Estimates for ideal, clean interfaces

When I4/mmm In(001) on Pnma CaMnO3(010) is calculated with surrogate r2SCAN+rVV10 (remark: this method failed a lab check: work of separation), the interface separation energy is 1.56 J/m².

When the cubic BaMoO3(100)/cubic FeSi(100) interface is calculated with surrogate r2SCAN+rVV10 (remark: this method failed a lab check: work of separation), the interface separation energy is 2.44 J/m².